Compound	Theory	Remark	Electron barrier from the first layer into the second [eV]
Hg0.1875Cd0.6875Mg0.125Se–Al0.4375Ga0.5625Sb heterointerface, pseudomorphic on AlSb(001)	ML-HSE06+SOC	this method failed a lab check	1.08
In0.25Ga0.75As–In0.75Ga0.25P heterointerface, pseudomorphic on GaSb(110)	ML-HSE06+SOC	this method failed a lab check	0.35
In0.5625Al0.4375As/Cd0.375Mg0.625Se on Zn0.25Cd0.75Se(001)	ML-HSE06+SOC	this method failed a lab check	0.17
In0.3125Al0.6875As0.875Sb0.125–In0.9375Ga0.0625P heterointerface, pseudomorphic on InP(001)	ML-HSE06+SOC	this method failed a lab check	-0.47
ZnS0.375Se0.25Te0.375–GaAs0.8125P0.1875 heterointerface, pseudomorphic on In0.25Ga0.75As(001)	ML-HSE06+SOC	this method failed a lab check	-0.30
Al0.625Ga0.375N/In0.1875Ga0.8125N on AlN(0001)	ML-HSE06+SOC	this method failed a lab check	-1.35
Hg0.6875Zn0.1875Cd0.125S0.1875Te0.8125–Hg0.5625Mg0.4375Te heterointerface, pseudomorphic on CdTe(001)	ML-HSE06+SOC	this method failed a lab check	0.61
In0.875Al0.125As0.125P0.875–In0.875Al0.125As heterointerface, pseudomorphic on InP(110)	ML-HSE06+SOC	this method failed a lab check	-0.31